| formula | symmetry | theory | product of electrical resistivity ρ and carrier mean free path λ [×10⁻¹⁶ Ω m²] |
|---|---|---|---|
| HfMgSc$_{2}$P$_{4}$ | P2/m | ML-r²SCAN | 57.9 |
| Fe$_{2}$MnCrN | P4/mmm | ML-r²SCAN | 11.9 |
| Zn$_{4}$NbPd | F-43m | ML-r²SCAN | 18.3 |
| CrNi9Bi2 | C2221 | ML-r²SCAN | 21.1 |
| Fe$_{2}$Pd$_{3}$Si$_{7}$ | Cmmm | ML-r²SCAN | 23.1 |
| Ga$_{3}$Ag$_{2}$Pd$_{2}$ | Cmcm | ML-r²SCAN | 14.6 |
| SnB$_{23}$ | Pm-3n | ML-r²SCAN | 37.4 |
| InRuNiSc | Pmmm | ML-r²SCAN | 32.6 |
| Rh$_{5}$MgP$_{3}$ | Cmcm | ML-r²SCAN | 26.6 |
| Ru$_{2}$PtSr$_{6}$N | P2$_{1}$/c | ML-r²SCAN | 43.7 |
| AlMgLa$_{6}$ | I4/mmm | ML-r²SCAN | 27.5 |
| NbAl5 | P6322 | ML-r²SCAN | 17.0 |
| MgCu$_{7}$Si$_{2}$AgPd$_{2}$ | Amm2 | ML-r²SCAN | 13.5 |
| ZnRuSr | Cmcm | ML-r²SCAN | 19.5 |
| Pt$_{3}$Zn$_{5}$Mg$_{8}$La$_{2}$ | Cmmm | ML-r²SCAN | 18.8 |
| Al$_{2}$ZnIr$_{5}$Sc$_{2}$ | P4/mbm | ML-r²SCAN | 19.5 |
| Hf4Si2S | R-3m | ML-r²SCAN | 26.0 |
| Sb$_{3}$GaSe | Cmcm | ML-r2SCAN+rVV10 | 124 |
| Rh$_{3}$SnGa$_{2}$Mn$_{3}$Hf | Imm2 | ML-r²SCAN | 25.8 |
| Au$_{7}$La$_{3}$Si$_{4}$ | C2/m | ML-r²SCAN | 26.2 |
| SrNd3SiGe3Au8 | Fm-3m | ML-r²SCAN | 21.9 |
| Al$_{4}$Sc$_{3}$ | Immm | ML-r²SCAN | 16.5 |
| La4In2Ag5 | P2/m | ML-r²SCAN | 22.5 |
| Ga$_{4}$AgPt$_{3}$Zr$_{2}$ | P-4m2 | ML-r²SCAN | 14.0 |
| MgNbIr2 | I4/mmm | ML-r²SCAN | 15.4 |
| Ho2As3P2Se4 | I4/mmm | ML-r²SCAN | 27.7 |
| Pd8AuGa2 | C2/m | ML-r²SCAN | 13.8 |
| Ca8Hf | I4/mmm | ML-r²SCAN | 33.1 |
| Pd$_{3}$Mn$_{12}$Y$_{2}$F$_{9}$ | Immm | ML-r²SCAN | 44.0 |
| Cu$_{9}$Mg$_{2}$Sr | P6$_{3}$/mmc | ML-r²SCAN | 14.4 |
| ZnNb$_{3}$N$_{2}$ | P6$_{3}$/mmc | ML-r²SCAN | 17.8 |
| CuCaLaGe$_{2}$ | I-4m2 | ML-r²SCAN | 33.0 |